Surrogate-model predictions for materials that may not exist (not first-principles results).

[ML-DFT-HSE06] C8H8HgAs4O2 in #43: estimated energy gap = 3.1 eV
[ML-r2SCAN+rVV10] rhodium (111)/single-layer WSSe (Se side down) contact: unrelaxed work of adhesion = 1.2 J m-2
[ML-r2SCAN+rVV10, without spin-orbit coupling, averaged at 300 K, over all directions] RbLi2P13Se4S21 in #121: average hole effective mass = 5 m_0
[ML-r2SCAN+rVV10 with HSE06 band edges] cadmium (0001) (P6_3/mmc)/Ag2BaSnS4 (001) (I222) stack (remark: this method failed a lab check): Schottky barrier Φ_n = 0.4 eV
[ML-DFT-r2SCAN] NbSb on amorphous HfO2 (remark: a learned potential made the glass): unrelaxed W_sep = 0.5 J m-2
[ML-r2SCAN+rVV10] Sr2Be3SeS4 in #109: effective hole mass = 0.8 m_0
[ML-DFT-r2SCAN] AgIrO4 in #29: shear modulus μ = 59 GPa
[ML-r2SCAN+rVV10] CdBeS2 in P-4m2: shear modulus μ = 32 GPa
[ML-DFT-r2SCAN] La24Zn3GaCo6Ru2 in C2: estimated energy gap = 0.0 eV
[ML-DD-RSH-CAM] LuNbO4 in #88, H in an interstitial position (H_i) (remark: further charges may be stable): (0/+) level relative to the valence band maximum = 4.6 eV
[an ML model of a dielectric-dependent hybrid + spin-orbit coupling] LaAl0.5Sc0.5O3/LaGa0.5Sc0.5O3 interface, strained to SrSnO3 (001) (remark: this method failed a lab check): valence band discontinuity ΔE_v (positive if higher in LaAl0.5Sc0.5O3) = 0.0 eV
[ML-DFT-HSE06] a-Si0.53Ti0.24Y0.23O1.89 (remark: a learned potential made the glass): estimated gap with tail states = 4.6 eV
[ML-DFT-r2SCAN] MgPd3 in #221, one magnesium and one palladium atom with their lattice sites swapped, charge: 0: antisite pair formation energy (nearby sites) = 0.6 eV
[ML-r2SCAN+rVV10] a-Te0.66Sn0.23Se0.11 (remark: a learned potential made the glass): energy of formation = 0.0 eV atom⁻¹
[ML-DFT-r2SCAN] Hf3Ni2Ge3 in #63, neutral vacancy on the Hf sublattice (V_Hf), Hf-rich: energy of formation = 2.9 eV
[ML-DFT-r2SCAN] Al2Hf2O7 in #227: r2SCAN high-frequency relative permittivity = 4.4